Predictions of a model fitted to DFT for known or invented materials

When Ba4Mg3Se6S3 (P-421m) is calculated with ML-r²SCAN and r²SCAN+rVV10, the electronic polarisability is 58.2 Å³ per formula unit.
We ran ML-r²SCAN and r²SCAN+rVV10 on Ca4Sb2Se (I-42d) and found that its electronic polarisability is 34.1 Å³ per formula unit.
When H$_2$S$_3$Sn (C2/c) is calculated with ML-DFT-HSE06, the electronic polarisability is 15.8 Å³ per formula unit.
When BaMgTe$_2$ (R-3m) is calculated with ML-DFT-HSE06, the electronic polarisability is 20.7 Å³ per formula unit.
We ran ML-DFT-r2SCAN on Cu$_2$O$_7$Zn (P2$_1$) and found that its electronic polarisability is 16.4 Å³ per formula unit.
When BCaF$_5$ (P4/n) is calculated with ML-r²SCAN and HSE06, the electronic polarisability is 4.68 Å³ per formula unit.
We ran ML-r²SCAN and r²SCAN+rVV10 on La$_3$Te$_6$Y (R3) and found that its electronic polarisability is 64.3 Å³ per formula unit.
We ran ML-r²SCAN+U and HSE06 on CrKO$_4$Sr (Pnma) and found that its electronic polarisability is 10.7 Å³ per formula unit.
We ran ML-DFT-HSE06 on Ba$_7$Ga$_6$O$_{18}$Sn (R-3) and found that its electronic polarisability is 56.0 Å³ per formula unit.
We ran ML-DFT-r2SCAN on BaSO3 (P21/m) and found that its electronic polarisability is 7.7 Å³ per formula unit.
When FeAs4 (C2221) is calculated with ML-DFT-r2SCAN, the electronic polarisability is 17.9 Å³ per formula unit.
When F$_{35}$K$_{17}$Mg$_9$OSr (I4mm) is calculated with ML-r²SCAN and r²SCAN+rVV10, the electronic polarisability is 44.9 Å³ per formula unit.
When BiO$_9$Ru$_2$Tb$_2$ (P2/m) is calculated with ML-r²SCAN and HSE06, the electronic polarisability is 29.4 Å³ per formula unit.
We ran ML-DFT-HSE06 on CdCu$_3$S$_4$Sc (P-43m) and found that its electronic polarisability is 26.2 Å³ per formula unit.
We ran ML-DFT-r2SCAN on O$_2$RaZn (Pna2$_1$) and found that its electronic polarisability is 8.2 Å³ per formula unit.
We ran ML-DFT-HSE06 on PbSe$_2$Zn (Fm-3m) and found that its electronic polarisability is 17.4 Å³ per formula unit.